All results below come from a machine-learned surrogate that estimates what the named method would give; none is a calculation or measurement. Some random noise has been added.

In ML-r²SCAN+rVV10, the relaxed interfacial work of separation associated with a film of Pt(001) on wolframite-structured InTaO₄(010) with 1.2e15 atoms/cm² of C at the interface (remark: this method failed a lab check: a work of adhesion's change between two substrates) is 1.2 J/m2.
The ML-r²SCAN+rVV10 functional places the interfacial work of separation for Fe(110) on Zr-terminated aluminium diboride-structured ZrB₂(0001) with 1.3e15 F atoms per square centimetre where the two meet (remark: this method has passed no lab check, and failed one on pairs that react) at 0.59 J/m2.
For Cd(0001) on rock salt-structured HfC(001) with 0.93 ML of O trapped beneath the film (remark: this method has passed no lab check, and failed one on pairs that react), ML-r²SCAN+rVV10 gives the relaxed work of adhesion as 1.2 J/m2.
The ML-r²SCAN functional places the relaxed film-substrate work of separation for Ir(111) in contact with B-terminated aluminium diboride-structured VB₂(0001) across an interface containing 1.9e14 atoms/cm² of Cl (remark: not checked against measurements) at 1.1 J/m2.
Note that the ML-r²SCAN relaxed work of separation (impurity left on the energetically preferred surface) for Ta(110) on orthorhombic perovskite-structured YAlO₃(100) with Cl at 0.40 monolayer coverage where the two meet (remark: not checked against measurements) is 0.02 J/m2.
Evaluating the relaxed separation energy per unit area for an interface holding 5.4 atoms of H per square nanometre between Pt₃Sn(111) and wolframite-structured InTaO₄(010) (remark: not checked against measurements) with ML-r²SCAN gives 0.6 J/m2.
For rhenium diboride-structured ReB₂(112̄0) covered first with F at a coverage of 0.62 ML and then with Ca(001) (remark: this method has passed no lab check, and failed one on pairs that react), ML-r²SCAN+rVV10 gives the work of separation (relaxed separated slabs minus the joined interface, per unit area, with the impurity on its preferred side) as about 2.9 J/m2.
For a layer of Os(0001) on a substrate of B-type pentoxide-structured Nb₂O₅(110) with 6.8 N atoms per square nanometre sandwiched between them (remark: this method failed a lab check: a work of adhesion's change between two substrates), we find the ML-r²SCAN+rVV10 relaxed film-substrate work of separation to be 0.9 J/m2.
Note that the ML-r²SCAN+rVV10 relaxed film-substrate work of separation for RuAl(110) deposited over an amount of H equivalent to 3/4 ML on HfO₂(210) (polar orthorhombic hafnia type) (remark: this method failed a lab check: a work of adhesion's change between two substrates) is 1.0 J/m2.
For the Ru(0001)-on-B-type pentoxide-structured Nb₂O₅(111) interface carrying B impurities at 1.2e15 cm⁻² (remark: not checked against measurements), the ML-r²SCAN interfacial work of separation (both surfaces relaxed, impurity retained by the one that binds it more strongly) is 1.02 J/m2.
Checked the ML-r²SCAN+rVV10 work of separation (relaxed separated slabs minus the joined interface, per unit area, with the impurity on its preferred side) for the Be(0001)/rock salt-structured KBr(110) junction incorporating a sheet density of 7.2e14 B atoms per cm² (remark: this method failed a lab check: a work of adhesion's change between two substrates) and got 0.44 J/m2.
Here the impurity-modified work of separation for Bi(0001) bonded to fluorite-structured CoSi₂(110) with 4.2 atoms/nm² of N in between (remark: this method has passed no lab check, and failed one on pairs that react) is given by ML-r²SCAN+rVV10 as 1.00 J/m2.
